Machine-learning estimates, not calculations

| formula | method | remark | result |
|---|---|---|---|
| BaSnF6(10-10) [R-3]/NaF(100) [Fm-3m] junction | estimated r2SCAN+rVV10 | - | work of separation per unit area 0.3 J m-2 |
| Mg(10-10) [P63/mmc]/HfMo2(110) [Fd-3m] junction | estimated r2SCAN+rVV10 | - | work of separation per unit area 2.7 J m-2 |
| LaH2(110) [Fm-3m]/ThO2(111) [Fm-3m] junction | estimated r2SCAN+rVV10 | this method failed a lab check: work of separation | work of separation per unit area 0.8 J m-2 |
| BiGaO3(001) [Pcca]/CdP2(100) [Pna21] junction | estimated r2SCAN+rVV10 | - | work of separation per unit area 0.9 J m-2 |
| PtSn2(111) [Fm-3m]/YOF(0001) [R-3m] junction | estimated r2SCAN+rVV10 | this method failed a lab check: work of separation | work of separation per unit area 0.3 J m-2 |
| NbP(101) [I41md]/RbCaF3(100) [Pm-3m] junction | estimated r2SCAN+rVV10 | this method failed a lab check: work of separation | work of separation per unit area 0.8 J m-2 |
| CuS(0001) [P63/mmc]/NbP(101) [I41md] junction | estimated r2SCAN+rVV10 | - | work of separation per unit area 2.4 J m-2 |
| Rh(111) on C-ended Ti3AlC(111) (antiperovskite structure) | estimated r2SCAN+rVV10 | this method has passed no lab check, and failed one on pairs that react | interface separation energy 5.4 J m-2 |
| R3m NiS(11-20) on Pa-3 RuSe2(100) | estimated r2SCAN+rVV10 | this method failed a lab check: work of separation | work of separation per unit area 0.9 J m-2 |
| WS2(0001) [P63/mmc]/Mg3Sb2(0001) [P-3m1] junction | estimated r2SCAN+rVV10 | - | work of separation per unit area 0.5 J m-2 |
| TaO2(110) [P42/mnm]/Ni2Si(100) [Pnma] junction | estimated r2SCAN+rVV10 | - | work of separation per unit area 1.9 J m-2 |
| CuAl(001) [C2/m]/MgAl2O4(100) [Fd-3m] junction | estimated r2SCAN+rVV10 | this method failed a lab check: work of separation | work of separation per unit area 2.1 J m-2 |
| Cu2GeTe3(010) [Imm2]/RbTmO2(0001) [R-3m] junction | estimated r2SCAN+rVV10 | this method failed a lab check: work of separation | work of separation per unit area 0.3 J m-2 |
| CoSn2(110) [I4/mcm]/IrO2(101) [P42/mnm] junction | estimated r2SCAN+rVV10 | - | work of separation per unit area 2.4 J m-2 |
| P4/mmm NbIr(110) on P43212 Cu2S(100) | estimated r2SCAN+rVV10 | this method failed a lab check: work of separation | work of separation per unit area 2.2 J m-2 |
| R-3m CuAlO2(01-12) on Pca21 ZrO2(100) | estimated r2SCAN+rVV10 | - | work of separation per unit area 1.1 J m-2 |